{"formula": "Sn2Zn2Ba", "sg": "P4/nmm, #129", "xc": "ML-r²SCAN", "ħω_p [eV]": 4.7}
{"formula": "BaPt", "sg": "Cmcm", "xc": "ML-r²SCAN", "ħω_p [eV]": 1.1}
{"formula": "Cu8Ag12Pd3Rh2", "sg": "P-6", "xc": "ML-r²SCAN", "ħω_p [eV]": 4.9}
{"formula": "Rh5Co5Al2Y24", "sg": "Cmme, #67", "xc": "ML-r²SCAN", "ħω_p [eV]": 1.3}
{"formula": "SrCu3Sn2", "sg": "C2/m", "xc": "ML-r²SCAN", "ħω_p [eV]": 4.2}
{"formula": "Ir2PdB2", "sg": "R-3m", "xc": "ML-r²SCAN", "ħω_p [eV]": 5.8}
{"formula": "RhNiYSi", "sg": "F-43m, #216", "xc": "ML-r²SCAN", "ħω_p [eV]": 3.8}
{"formula": "TcSc3C4", "sg": "Immm, #71", "xc": "ML-r²SCAN", "ħω_p [eV]": 3.2}
{"formula": "Al4Ru5W2", "sg": "Pbam, #55", "xc": "ML-r²SCAN", "ħω_p [eV]": 2.8}
{"formula": "Ca2ScCu7Ge3", "sg": "I-4m2", "xc": "ML-r²SCAN", "ħω_p [eV]": 3.5}
{"formula": "Sn2ZnMgY", "sg": "P4/nmm, #129", "xc": "ML-r²SCAN", "ħω_p [eV]": 4.4}
{"formula": "In2Cu3Pd4", "sg": "C2/m, #12", "xc": "ML-r²SCAN", "ħω_p [eV]": 6.6}
{"formula": "Hg3LaCa2", "sg": "Cmmm, #65", "xc": "ML-r²SCAN", "ħω_p [eV]": 4.1}
{"formula": "In3ZnBa2", "sg": "Cm, #8", "xc": "ML-r²SCAN", "ħω_p [eV]": 2.8}
{"formula": "Bi2RuFeY", "sg": "Fmmm, #69", "xc": "ML-r²SCAN", "ħω_p [eV]": 2.6}
{"formula": "SnCoLa", "sg": "C2/m, #12", "xc": "ML-r²SCAN", "ħω_p [eV]": 1.9}